Crystal & Symmetry & Theory & Band gap E$_g$ including spin-orbit coupling (r2SCAN) [eV] \\
\hline
CsLaGeS2Cl8 & P4mm & ML-r²SCAN with spin–orbit coupling & 2.39 \\
Ga2 O13 Sc2 Ti3 Zn1 & #26 & ML-r²SCAN with spin–orbit coupling & 3.08 \\
LaPSe4 & Pbcn & ML-r²SCAN with spin–orbit coupling & 1.57 \\
Co5 K1 S8 & #12 & ML-r²SCAN with spin–orbit coupling & 0.37 \\
H5 K4 O23 P1 S5 Zn2 & #14 & ML-r²SCAN with spin–orbit coupling & 5.72 \\
Cr1 O8 V2 & #12 & ML-r²SCAN with spin–orbit coupling & 0.46 \\
Sr3As2 & P43212 & ML-r²SCAN with spin–orbit coupling & 1.25 \\
Cl1 Po1 Rh1 & #12 & ML-r²SCAN with spin–orbit coupling & 0.64 \\
Al2 Ba1 Ge1 S6 & #1 & ML-r²SCAN with spin–orbit coupling & 3.18 \\
LuLaS3 & Cmcm & ML-r²SCAN with spin–orbit coupling & 0.94 \\
Ce1 Cs2 Na2 Se4 & #12 & ML-r²SCAN with spin–orbit coupling & 0.85 \\
Mo1 O8 Sr2 Y2 & #2 & ML-r²SCAN with spin–orbit coupling & 2.58 \\